# Surrogate-model predictions for materials that may not exist (not calculations)

According to ML-r2SCAN, K3Tl3PbO8 (R-3m) (at 300 K) has a phonon thermal conductivity of the isotopically pure crystal of 3.02 W m⁻¹ K⁻¹.

At the ML-r2SCAN level, LaLi12Na3As6 (Cm) (temperature: 300) shows an isotopically pure average lattice thermal conductivity at 300 K (r2SCAN, BTE) of 1.34 W m⁻¹ K⁻¹.

At the ML-r2SCAN level, Bi2InO4Br (P4/mmm) (300 K) shows a phonon thermal conductivity of the isotopically pure crystal of 6.2 W m⁻¹ K⁻¹.

According to ML-r2SCAN+rVV10, BaSn2As2 (P42mc) (at 300 K) has a phonon thermal conductivity of the isotopically pure crystal of 1.16 W m⁻¹ K⁻¹.

At the ML-r2SCAN level, Ni2Ca5O9 (R-3) (temperature: 300) shows an isotopically pure average lattice thermal conductivity at 300 K (r2SCAN, BTE) of 6.2 W m⁻¹ K⁻¹.

According to ML-r2SCAN+U, HfCr2CaO6 (P21) (300 K) has a phonon thermal conductivity of the isotopically pure crystal of 8.7 W m⁻¹ K⁻¹.

According to ML-r2SCAN+rVV10, BiYBa3S6 (I41/amd) (300 K) has a phonon thermal conductivity of the isotopically pure crystal of 1.47 W m⁻¹ K⁻¹.

According to ML-r2SCAN+rVV10, As2S5 (Pmmn) (300 K) has a phonon thermal conductivity of the isotopically pure crystal of 1.17 W m⁻¹ K⁻¹.

At the ML-r2SCAN level, ZnCu2GeTeS3 (C2) (temperature: 300) shows an isotopically pure average lattice thermal conductivity at 300 K (r2SCAN, BTE) of 6.6 W m⁻¹ K⁻¹.

At the ML-r2SCAN+rVV10 level, Na3SbTe3 (P213) shows an isotopically pure average lattice thermal conductivity at 300 K (r2SCAN, BTE) of 0.40 W m⁻¹ K⁻¹.

At the ML-r2SCAN level, ZnRaP2O7 (P-1) (temperature: 300) shows an isotopically pure average lattice thermal conductivity at 300 K (r2SCAN, BTE) of 1.39 W m⁻¹ K⁻¹.

According to ML-r2SCAN, MgCN2 (I-42d) (300 K) has a phonon thermal conductivity of the isotopically pure crystal of 12.2 W m⁻¹ K⁻¹.

At the ML-r2SCAN level, TiCs2P4O13 (P-1) shows an isotopically pure average lattice thermal conductivity at 300 K (r2SCAN, BTE) of 0.90 W m⁻¹ K⁻¹.

According to ML-r2SCAN, SnFeSbO6 (Cm) (temperature: 300) has an isotopically pure average lattice thermal conductivity at 300 K (r2SCAN, BTE) of 20.9 W m⁻¹ K⁻¹.

According to ML-r2SCAN, MgGe2O5 (P-1) (300 K) has a phonon thermal conductivity of the isotopically pure crystal of 8.5 W m⁻¹ K⁻¹.

According to ML-r2SCAN, ZnAl6Mg3O13 (Pbca) (temperature: 300) has an isotopically pure average lattice thermal conductivity at 300 K (r2SCAN, BTE) of 10.7 W m⁻¹ K⁻¹.

According to ML-r2SCAN, Y2CuO4 (Pnma) has an isotopically pure average lattice thermal conductivity at 300 K (r2SCAN, BTE) of 5.6 W m⁻¹ K⁻¹.

At the ML-r2SCAN level, CoC4N6 (Pnnm) (300 K) shows a phonon thermal conductivity of the isotopically pure crystal of 2.97 W m⁻¹ K⁻¹.

At the ML-r2SCAN level, B-type Ho2O3 (300 K) shows a phonon thermal conductivity of the isotopically pure crystal of 4.2 W m⁻¹ K⁻¹.

According to ML-r2SCAN+rVV10, TbI3 (Cmcm) (300 K) has a phonon thermal conductivity of the isotopically pure crystal of 1.37 W m⁻¹ K⁻¹.

According to ML-r2SCAN+rVV10, PtRb2BrCl3 (Amm2) (300 K) has a phonon thermal conductivity of the isotopically pure crystal of 0.64 W m⁻¹ K⁻¹.

According to ML-r2SCAN+rVV10, HfY2Tl2Se6 (R-3m) has an isotopically pure average lattice thermal conductivity at 300 K (r2SCAN, BTE) of 1.06 W m⁻¹ K⁻¹.

According to ML-r2SCAN, K2MgZrMo4O16 (C2/m) (at 300 K) has a phonon thermal conductivity of the isotopically pure crystal of 0.97 W m⁻¹ K⁻¹.

At the ML-r2SCAN+rVV10 level, CaGeTe2 (Pm) (300 K) shows a phonon thermal conductivity of the isotopically pure crystal of 3.5 W m⁻¹ K⁻¹.

At the ML-r2SCAN level, Sn2(BO3)Cl (P-3m1) (at 300 K) shows a phonon thermal conductivity of the isotopically pure crystal of 1.81 W m⁻¹ K⁻¹.

At the ML-r2SCAN level, cubic TaRbO3 (300 K) shows a phonon thermal conductivity of the isotopically pure crystal of 9.2 W m⁻¹ K⁻¹.

According to ML-r2SCAN+rVV10, LiTl6W5Cl5O16 (P-1) (temperature: 300) has an isotopically pure average lattice thermal conductivity at 300 K (r2SCAN, BTE) of 0.46 W m⁻¹ K⁻¹.

At the ML-r2SCAN+U level, Mn10Li9O20 (P1) (300 K) shows a phonon thermal conductivity of the isotopically pure crystal of 4.6 W m⁻¹ K⁻¹.

At the ML-r2SCAN level, Li2BaW2O8 (P21/c) (at 300 K) shows a phonon thermal conductivity of the isotopically pure crystal of 0.97 W m⁻¹ K⁻¹.

According to ML-r2SCAN, FeLa4Se3S3O (Pmm2) (300 K) has a phonon thermal conductivity of the isotopically pure crystal of 1.35 W m⁻¹ K⁻¹.

At the ML-r2SCAN level, BiAgLa2S5 (C2) (temperature: 300) shows an isotopically pure average lattice thermal conductivity at 300 K (r2SCAN, BTE) of 0.83 W m⁻¹ K⁻¹.

According to ML-r2SCAN+rVV10, SrCu2SiSe4 (I-42m) (temperature: 300) has an isotopically pure average lattice thermal conductivity at 300 K (r2SCAN, BTE) of 0.98 W m⁻¹ K⁻¹.